We used a machine-learned model to estimate what the named method would give for every value below; these are not calculations or measurements. Some random noise has been added.

The value we adopt for the ML-HSE06 attachment energy (one extra neutral interstitial joining a neutral cluster, positive if bound) of interstitial Ni bound to the C2V complex in silicon is 2.9 eV.
Our ML-HSE06 estimate of the binding energy (separated minus paired, all defects neutral) for an interstitial Cl atom and the vanadium interstitial in adjacent positions in the cubic BN lattice is about 4.59 eV.
The short answer is that the ML-HSE06 neutral complex binding energy for an extra Pt atom between lattice sites next to an interstitial Pt atom in orthorhombic Si2N2O is 1.8 eV.
Based on ML-HSE06, the pair dissociation energy (energy needed to split the neutral pair into isolated neutral defects) for Nb at a site normally held by Ga adjacent to interstitial Ti in InGaAs2 is estimated at 1.29 eV.
Checked the ML-r2SCAN segregation energy (energy change on moving the dopant from inside the semiconductor to its most stable interface site) for the Hf/SiGe(001) interface with the Zn interstitial (remark: an idealized interface) and got -2.2 eV.
Note that the ML-r2SCAN+rVV10 relaxed separation work for a layer of RuAl(110) on a substrate of bixbyite-type In2O3(110) with O at 0.33 monolayer coverage sandwiched between them (remark: this method failed a lab check: a work of adhesion's change between two substrates) is 1.68 J/m2.
Evaluating the trap binding energy (last interstitial only, all species neutral, positive if trapped) for a dopant-vacancy complex of composition SbV in silicon with interstitial Hf attached with ML-HSE06 gives 3.6 eV.
ML-HSE06 puts the pair binding energy (energy of the isolated neutral defects minus that of the neutral pair) for the nearest-neighbour pair of a single O vacancy and the H-on-O substitution in quartz-type GeO2 at 1.9 eV.
The ML-HSE06 defect binding energy (pair and separate parts all uncharged, positive means bound) for the Cl interstitial and Bi occupying one Sr site on neighbouring sites in SrTiO3 is 3.2 eV.
Turning to the Hf interstitial where Yb meets Si(001) (remark: an idealized interface), the ML-r2SCAN segregation energy per dopant atom amounts to -1.5 eV.
Going by ML-HSE06, the neutral complex binding energy for a single Cl interstitial and Cr occupying one Ge site in adjacent positions in the germanium lattice should be about 1.2 eV.
Using ML-r2SCAN+rVV10, we find that the interfacial work of separation for a film of Ir(111) on Fe2P-type Pd2Si(0001) with an amount of Si equivalent to 1/2 ML at the interface (remark: this method has passed no lab check, and failed one on pairs that react) is about 3.21 J/m².
Note on a single Cr interstitial next to one B atom in an interstitial position in Ge (remark: all defects neutral): binding energy with ML-HSE06 is 2.0 eV.
Going by ML-HSE06, the defect-pair binding energy for a single Zn interstitial and vanadium at an interstitial site in adjacent positions in the CeO2 lattice (remark: all defects neutral) should be about 1.0 eV.
Note that the ML-HSE06 association energy (energy released on pairing, with all species neutral) for the 1NN complex of substitutional N on the As site with N occupying one As site in zinc-blende GaAs is 0.2 eV.
The ML-HSE06 prediction for the pair binding energy (energy of the isolated neutral defects minus that of the neutral pair) of S at an interstitial site immediately neighbouring interstitial Zr in InGaAs2 is about 0.9 eV.
The predicted relaxed separation work for the Cr(110)/Ta2O5(111) (B-type pentoxide structure) boundary decorated with Cl at a coverage of 0.81 ML (remark: not checked against measurements), using ML-r2SCAN, is 0.0 J/m2.
The ML-HSE06 data give the defect binding energy (pair and separate parts all uncharged, positive means bound) for the C-on-Se substitution next to the C_Se substitutional defect in WSe2 (P63/mmc) as 1.0 eV.
